Calculated results with some random noise added

{"compound": "polar orthorhombic HfO2", "space_group": "Pca2_1", "system": "Mg-Ta pair (MgHf–TaHf)", "method": "approximate HSE06 hybrid DFT", "remark": "the host may rearrange around Mg_Hf–Ta_Hf(+1); the host may rearrange around Mg_Hf(0)", "E_bind (Mg_Hf× + Ta_Hf• ⇌ (Mg_Hf–Ta_Hf)•, > 0 is attractive) [eV]": 1.1}